Estimated by a model fitted to DFT

Formula, System, Method, Binding energy (positive if they attract) (between neutral defects) [eV]
monoclinic HfO2, nearest-neighbour pair of Li at an interstitial site and one Ta atom in place of a host Hf atom, surrogate HSE06, 0.82